Surrogate-model predictions

| compound | theory | remark | result |
|---|---|---|---|
| I4/mmm Sr2TiO4(001) on F-43m CdSe(100) | ML-estimated r2SCAN+rVV10 | - | interface separation energy 0.64 J/m2 |
| Rh (001) coating on Y2O3 (110) | ML-estimated r2SCAN+rVV10 | this method failed a lab check: a work of adhesion's change between two substrates | work of interfacial separation per unit area 1.76 J/m2 |